Estimates for ideal, clean interfaces

Ir(111)/YB₂(101̄1) interface / ML-estimated r²SCAN+rVV10 (remark: this method has passed no lab check, and failed one on pairs that react) / work of separation: 4.17 J/m²
I4/mmm Ba2ZrO4(001) on F-43m YPtSb(100) / ML-estimated r²SCAN+rVV10 / work of separation: 0.8 J/m²
WS₂(0001) [P6₃/mmc] with a LiI(111) [Fm3̄m] overlayer / ML-estimated r²SCAN+rVV10 / work of separation: 0.28 J/m²
Ti₅Si₃(0001) [P6₃/mcm] with a Dy(101̄1) [P6₃/mmc] overlayer / ML-estimated r²SCAN+rVV10 / work of separation: 2.81 J/m²
Co₂B(101) [I4/mcm] with a TiTe₂(0001) [P3̄m1] overlayer / ML-estimated r²SCAN+rVV10 / work of separation: 1.44 J/m²
Rh(100) [Fm3̄m] with a Ga(111) [Cmce] overlayer / ML-estimated r²SCAN+rVV10 / work of separation: 4.52 J/m²
Ca₂PI(101̄4) [R3̄m] with a HfN(100) [Fm3̄m] overlayer / ML-estimated r²SCAN+rVV10 (remark: this method failed a lab check: work of separation) / work of separation: 0.85 J/m²
TaSb₂(001) [C2/m] with a TiSe(101̄0) [P6₃/mmc] overlayer / ML-estimated r²SCAN+rVV10 / work of separation: 1.74 J/m²